{"formula": "orthorhombic SeSr", "sg": "Cmcm, #63", "case": "(201) surface, from the bulk band edges", "xc": "ML-HSE06", "IP [eV]": 4.81}